ML estimates for materials that may not exist (not first-principles results):

| crystal | symmetry | functional | hydrostatic bulk modulus [GPa] |
|---|---|---|---|
| Lu2Ni12As7 (lutetium nickel arsenide) | P-6 | ML-r²SCAN | 163 |
| ordered CaAl0.5Ga1.5IrPt | P4/mmm | ML-r²SCAN | 119 |
| Ba3C (barium carbide) | Immm | ML-r2SCAN+rVV10 | 9 |
| Al2SeF4 | Cmcm | ML-r2SCAN+rVV10 | 61 |
| Sm2ZnFe7Si6 | P6/mmm | ML-r²SCAN | 130 |
| Ni4Ir12Pd6Pt18Rh5 | P4/mmm | ML-r²SCAN | 280 |
| Mg8Sb2Se | C2/m | ML-r²SCAN | 40 |
| RbNaMnSi4O10 | P-1 | ML-r2SCAN+U | 44 |
| BaThIr2Si6 (barium thorium iridium silicide) | P4mm | ML-r²SCAN | 123 |
| La-Ni-Zn compound La5Ni5Zn2 | C2/m | ML-r²SCAN | 62 |
| Sr-Cu compound Sr5Cu3 | I4/mcm | ML-r²SCAN | 22 |
| Eu2PuMoO6 (europium plutonium molybdenum oxide) | C2/m | ML-r2SCAN+U | 150 |
| SrCaMnSb4 (strontium calcium manganese antimonide) | I4/mmm | ML-r2SCAN+rVV10 | 42 |
| Co5Si3 (cobalt silicide) | Im-3m | ML-r²SCAN | 231 |
| K2Y4ZnGa19Cu2 | P3m1 | ML-r²SCAN | 53 |
| Ti-Cu compound Ti5Cu | Cmmm | ML-r²SCAN | 111 |
| Mg4TiSe5 (magnesium titanium selenide) | P4/mmm | ML-r²SCAN | 70 |
| V-W-Sc compound VW2Sc4 | Immm | ML-r²SCAN | 102 |
| Y-Ir-Ga compound Y5IrGa2 | Pnma | ML-r2SCAN+rVV10 | 66 |
| LaRu3Si2 (lanthanum ruthenium silicide) | P6/mmm | ML-r²SCAN | 186 |
| Zr7Sn7Ge3MoSe20 | R-3m | ML-r2SCAN+rVV10 | 48 |
| SrCa2Mg12B2Pd4 | Amm2 | ML-r²SCAN | 51 |
| Rb2Pd3S4 (rubidium palladium sulfide) | Fddd | ML-r²SCAN | 23 |
| Ti22Ni8GeW8 | Cm | ML-r²SCAN | 168 |